Machine-learning estimates, not calculations

Calculations on P-421c Pd4S(001) on R-3m BaTiF6(10-10) with ML-predicted r2SCAN+rVV10 (remark: this method failed a lab check: work of separation) yield a work of separation of 0.46 J/m^2. With ML-predicted r2SCAN+rVV10, we obtain for a ZrMo2(111)/MnIr(101) junction a work of separation of 4.88 J/m^2. Calculations on a SmRh(100)/MgPd(110) junction with ML-predicted r2SCAN+rVV10 yield a work of separation of 2.87 J/m^2. Calculations on a SiB3(100)/HfPdSn(100) junction with ML-predicted r2SCAN+rVV10 yield a work of separation of 3.28 J/m^2. Calculations on a SrGeTeO6(0001)/Er2O2Se(0001) junction with ML-predicted r2SCAN+rVV10 yield a work of separation of 0.5 J/m^2. Calculations on a ScGe2(010)/Fe3Al2Si4(010) junction with ML-predicted r2SCAN+rVV10 yield a work of separation of 2.98 J/m^2. Calculations on a Pd7Se2(001)/tetragonal ZrO2(100) junction with ML-predicted r2SCAN+rVV10 (remark: this method failed a lab check: work of separation) yield a work of separation of 0.95 J/m^2. Calculations on P63/mmc Pt2Si3(0001) on I-42d CaGeN2(110) with ML-predicted r2SCAN+rVV10 (remark: this method failed a lab check: work of separation) yield a work of separation of 2.45 J/m^2. Calculations on an YSb(100)/MnGa(001) junction with ML-predicted r2SCAN+rVV10 yield a work of separation of 2.05 J/m^2. With ML-predicted r2SCAN+rVV10, we obtain for Sn(100)/C(001) (diamond type) (remark: this method failed its lab check) a work of separation of 1.9 J/m^2. Calculations on Imma Zn2SnO4(001) [spinel (100)] on Pca21 PtGeSe(010) with ML-predicted r2SCAN+rVV10 yield a work of separation of 0.83 J/m^2. With ML-predicted r2SCAN+rVV10, we obtain for P6/mmm SrAg5(10-10) on P63/mmc InSe(0001) (remark: this method failed a lab check: work of separation) a work of separation of 0.82 J/m^2. With ML-predicted r2SCAN+rVV10, we obtain for a MnAl(001)/Zr9S2(001) junction a work of separation of 3.68 J/m^2. Calculations on F-43m ThNiSn(110) on Imma Ca3GeO(121) with ML-predicted r2SCAN+rVV10 yield a work of separation of 1.71 J/m^2. With ML-predicted r2SCAN+rVV10, we obtain for P63/mmc Ti(0001) on Pm-3m Fe4N(111) a work of separation of 5.19 J/m^2. Calculations on a LuRh2(111)/WC(10-11) junction with ML-predicted r2SCAN+rVV10 yield a work of separation of 4.54 J/m^2.